Task: estimate the ML-r2SCAN result for In3SbS2 (space group Immm).
Answer: phonon-limited resistivity at 300 K 27.1 μΩ cm

Q: What does ML-r2SCAN give for CuNb13O33 (space group C2/m) (remark: without LO-TO splitting)?
A: The top optical phonon is 990 cm-1.